Estimates from a network trained on simulations for known or invented materials (not first-principles results)

| formula | space group | system | theory | remark | result |
|---|---|---|---|---|---|
| RbBr (rubidium bromide) | Fm-3m | - | ML-r2SCAN+rVV10 | - | electron effective mass 0.37 m_0 |
| (10-13)-oriented Ir2MoTi3 surface | P-3m1 | - | ML-RPBE | - | RPBE Ead(N2) -1.82 eV |
| SnLa | Cmcm | La and Sn on each other's sites, charge: 0 | ML-DFT-r2SCAN | - | defect formation energy E_form of a closely spaced antisite pair 3.38 eV |
| interface between Pd(001) and LaGaO3(100) | - | - | ML-r2SCAN+rVV10 with HSE06 band edges | - | electron Schottky barrier 2.60 eV |
| TiCaGe | P4/nmm | Ca and Ti on each other's sites, charge: 0 | ML-DFT-r2SCAN | - | defect formation energy E_form of a closely spaced antisite pair 2.14 eV |
| monolayer α-In2Se3 (tetrahedral In down) on TiS2 | - | - | ML-r2SCAN+rVV10 with HSE06 band edges | this method failed a lab check | electron Schottky barrier 1.35 eV |
| V3Mn2O8 | P63mc | - | ML-r2SCAN+U | - | rigidity modulus 52 GPa |
| crystalline Ru3Hf electrode on amorphous HfO2 | - | - | ML-DFT-r2SCAN | a learned potential made the glass | rigid work of separation 3.18 J/m^2 |
| Sn3ZnBi5 | P63/mcm | neutral Va_Zn center, Zn-rich regime | ML-DFT-r2SCAN | - | defect formation energy 0.18 eV |
| amorphous La0.7Tm0.3O1.5 in contact with InSb | - | - | ML-r2SCAN with hybrid band edges | a learned potential made the glass; this method failed a lab check; 4f levels left out | conduction band offset ΔEc (positive if lower in the semiconductor) 3.18 eV |
| ThFe2GaC | Cmcm | - | ML-DFT-r2SCAN | - | average linear thermal expansion coefficient at 300 K 8.4 ×10⁻⁶ K⁻¹ |
| NbMn2Cs3O6 | C2/m | - | ML-r2SCAN+U and HSE06 | - | static dielectric constant κ 21.7 |